Neural-network predictions for possibly hypothetical materials (not calculations)

We ran ML-r2SCAN+rVV10 on CsCaScCl6 (P312, No. 149) and found that its effective mass (holes) is 8.9 m0.
We ran ML-r2SCAN+D3 on Se0.78S0.08As0.07Ge0.07 glass (remark: a learned potential made the glass) and found that its ΔE_f is 0.01 eV/atom.
We ran ML-r2SCAN+D3 on amorphous As50Ga8Si4Se32Te6 (remark: a learned potential made the glass) and found that its estimated electronic band gap ignoring tail states is 1.44 eV.
When the interface of GaSb with Hg0.5625Cd0.4375Se on a (001) Si0.25Ge0.75 substrate is calculated with ML-HSE06 with spin–orbit coupling (remark: this method failed a lab check), the ΔE_v (first layer relative to the second layer) is 1.11 eV.
When the In(101)–Al2SiO5(101) interface is calculated with ML-r2SCAN+rVV10 (remark: this method failed a lab check), the work of separation is 0.45 J/m².
When a neutral Cu vacancy in CuPdSb6 (C2/m) (Cu-rich) is calculated with ML-r2SCAN meta-GGA, the defect formation enthalpy ΔH_f is 0.73 eV.
When In0.625Ga0.375P0.625Sb0.375/Hg0.25Mg0.75Se on Hg0.25Mg0.75Se(001) is calculated with ML-HSE06 with spin–orbit coupling (remark: this method failed a lab check), the ΔE_c (second layer relative to the first layer) is 0.00 eV.
When In0.55W0.35Al0.1Ox glass is calculated with ML-r2SCAN meta-GGA (remark: a learned potential made the glass), the total dielectric constant (electronic + ionic) is 13.6.
We ran an ML model of a dielectric-dependent hybrid with spin–orbit coupling on the interface of β-Al0.75In0.25GaO3 with β-AlYO3 on a (010) β-Ga2O3 substrate (remark: this method failed a lab check) and found that its ΔE_c (second layer relative to the first layer) is 1.66 eV.
When bilayer NbBr2 is calculated with ML-r2SCAN+rVV10 (remark: this method failed a lab check), the work of separation is 0.231 J/m².
We ran ML-r2SCAN with HSE06's shift on amorphous Si89Al7P4 oxide (remark: a learned potential made the glass; this method failed a lab check) and found that its estimated E_g (Tauc) is 7.67 eV.
When YMn2Si2 (I4/mmm, No. 139) is calculated with ML-r2SCAN meta-GGA, the intrinsic resistivity at 300 K is 39.0 uOhm cm.
We ran ML-HSE06 with spin–orbit coupling on the interface of Si0.4375Ge0.5625 with Al0.4375Ga0.5625As on a (110) AlAs0.75P0.25 substrate (remark: this method failed a lab check) and found that its ΔE_c (second layer relative to the first layer) is 0.34 eV.
When CdNiF4 (Pc, No. 7) is calculated with ML-r2SCAN+U, the effective mass (holes) is 9.0 m0.
We ran ML-r2SCAN meta-GGA on ZrSiTe4 (Cmc21, No. 36) and found that its estimated band gap is 0.54 eV.
We ran ML-r2SCAN meta-GGA on a (331)-oriented Sr3GeO5 surface (P-43m, No. 215) and found that its E_surf is 0.92 J/m².